A fitted model's guesses for materials that may not exist (not calculations):

Q: What does ML-r2SCAN+rVV10 give for Sr3Al2As4 (C2/c)?
A: The mean lattice thermal conductivity with one isotope of each element at 300 K by the Boltzmann equation in r2SCAN is 2.11 W/(m K).

Q: What does ML-DFT-r2SCAN give for the strontium–ruthenium anti-site defect pair in Sr4Ru2O9 (#14) (charge: 0)?
A: The energy to exchange two nearby atoms is 3.93 eV.